Estimates for ideal, clean interfaces

We ran ML-estimated r2SCAN+rVV10 on the cubic potassium hexachloropalladate(IV) (110)/cubic boron arsenide (110) interface and found that its interfacial work of separation is 0.92 J/m².